# Machine-learning estimates for materials that may not exist (not simulated directly)

formula, method, n-type barrier height [eV]
CuPd(110) on YVO4(110) (zircon structure), ML-r²SCAN+rVV10 with HSE06 band edges, 0.52
film of magnesium(0001) on tungsten trioxide (−101), ML-r²SCAN+rVV10 with HSE06 band edges, -0.12
film of scandium(0001) on lanthanum scandate (010), ML-r²SCAN+rVV10 with HSE06 band edges, 1.55
film of chromium(110) on yttrium phosphate (100), ML-r²SCAN+rVV10 with HSE06 band edges, 3.31
film of scandium trialuminide (111) on zinc blende-structured silicon carbide (110), ML-r²SCAN+rVV10 with HSE06 band edges, 0.53
film of antimony(0001) on calcium stannate (001), ML-r²SCAN+rVV10 with HSE06 band edges, 0.80
TiAl(101) on Ca-ended CaSnO3(010) (orthorhombic perovskite structure), ML-r²SCAN+rVV10 with HSE06 band edges, -0.05
film of rhodium(001) on Sr-terminated strontium hafnate (010), ML-r²SCAN+rVV10 with HSE06 band edges, 2.66
Na(110) on LiNbO3(11−20) (lithium niobate structure), ML-r²SCAN+rVV10 with HSE06 band edges, 0.30
CuZn(110) on HfSiO4(100) (zircon structure), ML-r²SCAN+rVV10 with HSE06 band edges, 2.55
film of rhenium(0001) on quartz-structured silica(0001), ML-r²SCAN+rVV10 with HSE06 band edges, 2.69
film of gold(111) on strontium hafnate (001), ML-r²SCAN+rVV10 with HSE06 band edges, 2.86
film of aluminum(111) on polar orthorhombic hafnia-structured zirconia(110), ML-r²SCAN+rVV10 with HSE06 band edges, 1.32
Al(111) on Li3PO4(110) (lithiophosphate structure), ML-r²SCAN+rVV10 with HSE06 band edges, 3.84
Mo(110) on LaScO3(010) (orthorhombic perovskite structure), ML-r²SCAN+rVV10 with HSE06 band edges, 2.29
film of iridium(111) on yttrium orthoaluminate (100), ML-r²SCAN+rVV10 with HSE06 band edges, 3.83
Y(0001) on NaCl(001) (rock salt structure), ML-r²SCAN+rVV10 with HSE06 band edges, 1.29
film of cadmium(0001) on Ca-terminated calcium zirconate (010), ML-r²SCAN+rVV10 with HSE06 band edges, 2.12
film of rhenium(0001) on YLF(101), ML-r²SCAN+rVV10 with HSE06 band edges, 4.19
film of molybdenum(110) on Hf-terminated strontium hafnate (010), ML-r²SCAN+rVV10 with HSE06 band edges, 1.94
film of platinum(001) on magnesium carbonate (10−14), ML-r²SCAN+rVV10 with HSE06 band edges, 3.58
film of gold(001) on aluminum fluoride (11−20), ML-r²SCAN+rVV10 with HSE06 band edges, 1.99
Au(001) on LaPO4(001) (monazite structure), ML-r²SCAN+rVV10 with HSE06 band edges, 3.89
film of tin(100) on calcium fluoride (110), ML-r²SCAN+rVV10 with HSE06 band edges, 4.35